{"formula": "IrTe₂ contact to ML HfSe₂", "xc": "ML-r2SCAN+rVV10", "unrelaxed work of separation [J/m²]": 0.28}
{"formula": "face-centered cubic metallic rhodium", "case": "isolated Au solute atom", "xc": "ML-DFT (r2SCAN)", "heat of solution from its element [eV]": 0.79}
{"formula": "CaGa₆Y", "sg": "Pmm2, #25", "xc": "ML-DFT (r2SCAN)", "predicted band gap [eV]": 0.00}
{"formula": "AlFe₄Sb₂", "sg": "I4/mcm, #140", "xc": "ML-DFT (r2SCAN)", "predicted band gap [eV]": 0.00}